Estimates, from a fitted model

compound | ML-estimated Debye temperature [kelvin]
PrSi7C3, 634
BGa2, 400
In9FeSb2P6, 244
LaZr5Si2Ge6, 414
ClSeTe, 165
Pmmn B2Ir, 427
I4/mmm HoFe2Si2, 417
YMn1.77Ni0.23Si2, 470